# Properties predicted by machine learning for materials that may not exist (not simulated directly)

Mg$_3$ScTaCrC$_3$N$_3$ (C2/m, monoclinic); ML-DFT-LDA; E-modulus 309 GPa